Crystal  Symmetry  Theory  Result
orthorhombic Mg12In2Si5Ge2  Pnma, orthorhombic  ML-r²SCAN  minimum plasma frequency 1.1 eV
monoclinic Na11H16ClP5O2  Cc, monoclinic  ML-r²SCAN+rVV10  mass density 1.6 g cm⁻³